## Pd<sub>2</sub>Ga contact on 4H-SiC(0001)
ML-r2SCAN with HSE06 band edges results
remark: this method failed a lab check
n-type Schottky barrier: 1.49 eV

## (10-17) Os<sub>5</sub>Si<sub>4</sub> surface (space group R-3m, No. 166)
ML-DFT-r2SCAN results
work function φ: 4.99 eV

## Fe<sub>3</sub>SbAs<sub>2</sub>O<sub>12</sub> (space group I-4, No. 82)
ML-r2SCAN+U results
remark: without LO-TO splitting
highest optical phonon frequency at Γ: 906 cm⁻¹

## Hf<sub>25.4</sub>Pb<sub>21.6</sub>O<sub>14.3</sub>N<sub>38.7</sub> glass
ML-r2SCAN+rVV10 results
remark: a learned potential made the glass
E-modulus: 80 GPa